crystal, space group, theory, R(450 nm) [%]
Pt2GaSn, P21/m, ML-DFT (r2SCAN), 50.2
Pb1 Pu2 S6 Tl3, C2/m, ML-r2SCAN+rVV10, 30.0
Ag1 Cu4 La4 Li3 Sb8, P4/nmm, ML-DFT (r2SCAN), 47.7
Pt2InGe, Pmmn, ML-DFT (r2SCAN), 50.5